Estimated by a model fitted to DFT

## ferroelectric orthorhombic HfO2, Zr_Hf-Li_i pair
surrogate HSE06 results
stabilization energy of the pair in Zr_Hf(0) + Li_i(+1) → Zr_Hf–Li_i(+1): 0.02 eV

## diamond cubic Si [Fd-3m], Ga_Si-Cl_i complex
surrogate HSE06 results
binding energy for all-neutral constituents: 1.84 eV

## zinc-blende GaAs [F-43m], Lu at a site normally held by Ga immediately neighbouring one Cl atom in an interstitial position
ML-estimated HSE06 results
binding energy (positive if they attract) (Lu_Ga(0) + Cl_i(+1) → Lu_Ga–Cl_i(+1)): 0.37 eV

## α-quartz silica, Sc-on-Si substitution adjacent to interstitial vanadium
ML-DFT-HSE06 results
binding energy of the complex for Sc<sub>Si</sub>′ + vanadium<sub>i</sub><sup>×</sup> -> (Sc<sub>Si</sub>–vanadium<sub>i</sub>)′ (positive means attraction): 0.63 eV

## cuprite Cu2O, K on Cu's site next to Sc on Cu's site
ML-estimated HSE06 results
stabilization energy of the pair in K_Cu(0) + Sc_Cu(+2) → K_Cu–Sc_Cu(+2): 0.2 eV

## rutile TiO2 [P42/mnm], complex of hafnium substituting for titanium and a sodium atom occupying a titanium site
surrogate HSE06 results
pair binding energy (Hf_Ti(0) + Na_Ti(-1) → Hf_Ti–Na_Ti(-1)): -0.02 eV

## 4H-SiC, Si-on-C substitution paired with Te substituting for C at nearest-neighbour distance
ML-estimated HSE06 results
pair binding energy for a Fermi level at the valence band's top: -0.32 eV

## zinc-blende ZnTe, nearest-neighbour configuration of interstitial Li and a single Zn vacancy
ML-estimated HSE06 results
binding energy of the complex formed via v_Zn(-2) + Li_i(+1) → v_Zn–Li_i(-1): 1.01 eV

## germanium, P occupying one Ge site in the first coordination shell of the N_Ge substitutional defect
estimated HSE06 results
binding energy (positive if they attract) (N_Ge(-1) + P_Ge(+1) → N_Ge–P_Ge(0)): 1.1 eV

## bixbyite In2O3, single O vacancy next to Na on the In sublattice
ML-estimated HSE06 results
binding energy associated with Na_In(0) + v_O(+2) → Na_In–v_O(+2): 0.91 eV

## 2H-WSe2 [P63/mmc], one N atom in an interstitial position directly beside Sr occupying one W site
ML-predicted HSE06 results
binding energy (positive if they attract) (Sr_W(-2) + N_i(0) → Sr_W–N_i(-2)): 1.12 eV

## monoclinic ZrO2, Lu on Zr's site next to Te on O's site
ML-predicted HSE06 results
Fermi-level-dependent binding energy at the host's own trapped hole's level: 1.14 eV

## HfZrO4 [Pc], Al on Hf's site next to interstitial Fe, an ordered alloy
ML-estimated HSE06 results
binding energy of the +1 complex: 1.27 eV

## zircon, ZrSiO4, O on Zr's site next to Te on O's site
surrogate HSE06 results
association energy for O_Zr(0) + Te_O(0) → O_Zr–Te_O(0): 2.73 eV

## sinoite (Si2N2O), Na occupying one Si site as a nearest neighbour of Sn at a site normally held by Si
surrogate HSE06 results
binding energy for Na_Si(-1) + Sn_Si(0) → Na_Si–Sn_Si(-1): 0.68 eV

## wurtzite GaN [P63mc], P substituting for N next to a Cu atom at an interstitial site
ML-predicted HSE06 results
neutral complex dissociation energy: 0.31 eV

## tetragonal rutile SnO2, C on O's site next to Mo on Sn's site
ML-HSE06 results
binding energy (positive if they attract) (C_O(+2) + Mo_Sn(+2) → C_O–Mo_Sn(+4)): -0.8 eV

## 2H-MoS2 [P63/mmc], 1NN complex of the Sn_Mo substitutional defect with a vacancy left by a missing Mo atom
surrogate HSE06 results
binding energy evaluated at mid-gap: 0.71 eV

## tetragonal GeO2, Ca replacing a Ge atom next to substitutional Ti on the Ge sublattice
ML-predicted HSE06 results
binding energy with pair and constituents neutral: 0.33 eV

## alpha-Al2O3 [R-3c], beryllium on the aluminum site beside an Ag_Al substitution
ML-estimated HSE06 results
binding energy of the neutral pair: 0.84 eV

## α-SnO, nearest-neighbour pair of K substituting for Sn and As on the Sn sublattice
surrogate HSE06 results
binding energy for E_F pinned at the valence band's top: 0.56 eV

## bixbyite Sc2O3, first-neighbour pair formed by one F atom in place of a host O atom and As substituting for O
ML-HSE06 results
binding energy (positive if they attract) (between neutral defects): 3.2 eV

## bulk hexagonal BN, F_N-W_B pair
ML-estimated HSE06 results
reaction energy gain for F_N(+2) + W_B(+2) → F_N–W_B(+4): -1.87 eV

## zinc-blende CdTe, Cl interstitial and substitutional C on the Te site on neighbouring sites
ML-HSE06 results
binding energy of the pair in charge state +1: 0.93 eV